Surrogate-model predictions

{"compound": "film of Co2FeAl(111) (Fm-3m) on YGe(010) (Cmcm)", "method": "estimated r²SCAN+rVV10", "ideal work of separation (W_sep) [J m-2]": 3.2}
{"compound": "P-3m1 CaCd2As2(10-11) on Cmce Bi2TeO6(110)", "method": "estimated r²SCAN+rVV10", "ideal work of separation (W_sep) [J m-2]": 1.1}
{"compound": "film of Nb3Si(100) (P42/n) on TaNi3(001) (Pmmn)", "method": "estimated r²SCAN+rVV10", "ideal work of separation (W_sep) [J m-2]": 4.3}
{"compound": "Bi(0001) in contact with Ti-terminated Ti5Si3(10−11)", "method": "estimated r²SCAN+rVV10", "remark": "this method has passed no lab check, and failed one on pairs that react", "separation work [J m-2]": 1.7}